Estimates, from a fitted model

For each compound: ML-estimated elastic modulus [GPa]; ML-estimated nanoindentation hardness [HV]
Ti7Nb3P3C7 (Fm-3m) = 382, 1700
LaPb3Ru = 69, 190
intermetallic Nb9.39Co3.61 = 212, 800
Ho3Si2As3O16 = 184, 800
PtH (platinum monohydride) = 138, 380
intermetallic Fe0.99Ni0.01 = 203, 240
Pr5Te0.01B1.99C5 = 121, 756
titanium tungsten carbide Ti0.83W0.17C (Fm-3m, no. 225) = 495, 3400
magnesium zinc boride Mg0.98Zn0.02B2 = 270, 1700
CaSbF7 (P-1) = 38.5, 170
Ba0.92Sb7Sn5Ni4 = 114, 524
zirconium titanium oxide Zr0.5Ti1.5O4 = 217, 1000
Dy2Ge4O11 = 177, 1000
Er0.667Yb0.667Lu0.667Si1.7Ge0.3O7 = 197, 1100
Y5Ir = 69, 180
Nb3Hf2C3N2 = 457, 1800
SrBrO3F (Pnma, no. 62) = 50, 180
CsGaBP2HS9 = 27.9, 240
Ge0.9Pb0.1 = 93, 470
LuAsS4 = 47.7, 240
Pr3Ti6NbFe3O22 = 179, 800
Yb1.65Sc0.35Si2O7 = 192, 1100
intermetallic Ta0.33Fe0.45Al0.2178Bi0.0022 = 283, 1300
FeSeO3 = 85, 410